Machine-learning estimates, not calculations

{"formula": "Li2PdO2(001) with a LaSe(100) overlayer", "xc": "ML-r2SCAN+rVV10", "remark": "this method failed a lab check: work of separation", "W_sep [J/m2]": 1}
{"formula": "K3As(0001) with a TiTe2(0001) overlayer", "xc": "ML-r2SCAN+rVV10", "remark": "this method failed a lab check: work of separation", "W_sep [J/m2]": 0.5}
{"formula": "Ti2GaC(0001) with a ThIr5(0001) overlayer", "xc": "ML-r2SCAN+rVV10", "W_sep [J/m2]": 6.4}
{"formula": "Fd-3m LaMg2(111) on I-42m Cu2ZnSiTe4(103)", "xc": "ML-r2SCAN+rVV10", "remark": "this method failed a lab check: work of separation", "W_sep [J/m2]": 2.2}
{"formula": "Sn(100) with a ZrTe(11-20) overlayer", "xc": "ML-r2SCAN+rVV10", "W_sep [J/m2]": 1.2}
{"formula": "NiSb(0001) with a VN(100) overlayer", "xc": "ML-r2SCAN+rVV10", "W_sep [J/m2]": 2.3}
{"formula": "Ni3C(10-14) with an YPt2(110) overlayer", "xc": "ML-r2SCAN+rVV10", "W_sep [J/m2]": 3.9}
{"formula": "Cu2GeS3(010) with a Cu(111) overlayer", "xc": "ML-r2SCAN+rVV10", "remark": "this method failed a lab check: work of separation", "W_sep [J/m2]": 1.6}
{"formula": "rhombohedral InSe(0001) with a ZrNi3(0001) overlayer", "xc": "ML-r2SCAN+rVV10", "remark": "this method failed a lab check: work of separation", "W_sep [J/m2]": 1.3}
{"formula": "R-3 SbI3(0001) on C2/m In2Ge2O7(010)", "xc": "ML-r2SCAN+rVV10", "W_sep [J/m2]": 0.4}
{"formula": "Ir2Si(100) with a Na(110) overlayer", "xc": "ML-r2SCAN+rVV10", "W_sep [J/m2]": 1.9}
{"formula": "BeS(100) with a Fe3Al(111) overlayer", "xc": "ML-r2SCAN+rVV10", "remark": "this method failed a lab check: work of separation", "W_sep [J/m2]": 1.9}